Q: What does ML-r2SCAN+rVV10 with HSE06 band edges give for purple plague (111)/1L h-BN (remark: this method failed a lab check)?
A: The electron barrier is 2.41 eV.

Q: What does ML-DD-RSH-CAM give for zirconium incorporated on the yttrium sublattice in YSc$_2$N$_3$ (P$\bar{3}$m1) (remark: further charges may be stable)?
A: The transition level above valence band (0/-1) is 1.37 eV.

Task: estimate the ML-DFT-r2SCAN result for a dilute Au solute in Sc (P63/mmc).
Answer: heat of solution from its element -1.27 eV

Task: estimate the ML-r2SCAN+rVV10 with HSE06 band edges result for rhombohedral sodium bismuthate (0001)/cubic rubidium manganese fluoride (100).
Answer: valence offset (film less substrate) -1.49 eV

Task: estimate the ML-r2SCAN with HSE06's shift result for melt-quenched amorphous AlBGaON (26.7 at.% Al, 8.6 at.% B, 7.8 at.% Ga, 41.6 at.% O and 15.4 at.% N) (remark: a learned potential made the glass; this method failed a lab check).
Answer: estimated Tauc gap 4.51 eV

Task: estimate the ML-DFT-r2SCAN result for melt-quenched amorphous silicon aluminum boron oxide (Al/(Si+Al+B) = 0.18, B/(Si+Al+B) = 0.15) (remark: a learned potential made the glass).
Answer: static dielectric constant 4.13

Q: What does ML-DFT-r2SCAN give for Ta$_2$NbCo$_3$Si$_3$ (Amm2)?
A: The shear modulus is 130 GPa.

Q: What does ML-r2SCAN with hybrid band edges, after melting in r2SCAN give for an a-Ti$_{0.6}$Al$_{0.4}$O$_{1.8}$ gate dielectric on gallium nitride (remark: this method failed a lab check)?
A: The electron barrier is 1.10 eV.

Task: estimate the ML-HSE06+SOC result for the Al$_x$Ga$_{1-x}$Sb (x = 0.25)–gallium arsenide heterointerface, (001) orientation, at the in-plane lattice constant of InAs (remark: this method failed a lab check).
Answer: electron barrier from the first layer into the second -0.90 eV

Task: estimate the ML-r2SCAN+rVV10 result for TaLiSe3 (P21/m).
Answer: estimated band gap 0.18 eV

Q: What does ML-r2SCAN+rVV10 give for the magnesium aluminate (001) (spinel type)/tin(100) interface (remark: this method failed a lab check)?
A: The work of separation is 0.41 J/m².

Q: What does ML-DFT-r2SCAN give for melt-quenched amorphous Si-S-Te-As (22 at.% S, 17 at.% Te and 11 at.% As, balance Si) (remark: a learned potential made the glass)?
A: The static dielectric constant is 9.9.

Q: What does ML-r2SCAN and r2SCAN+rVV10 give for ordered Ba$_{1.2}$Sr$_{0.8}$Mg$_{0.6}$Zn$_{0.4}$As$_2$ (R$\bar{3}$)?
A: The electronic permittivity is 8.4.

Q: What does ML-r2SCAN+rVV10 give for P-3m1 AgScSe2(0001) on R-3m Bi2Te3(0001) (remark: this method failed a lab check)?
A: The work of separation is 0.59 J/m².

Task: estimate the ML-DFT-r2SCAN result for the NbV$_3$W$_2$ (001) surface (P2$_1$/m).
Answer: surface energy 2.90 J/m²

Q: What does ML-r2SCAN+rVV10 give for ScAs$_3$S$_6$ (P6$_3$)?
A: The estimated band gap is 1.52 eV.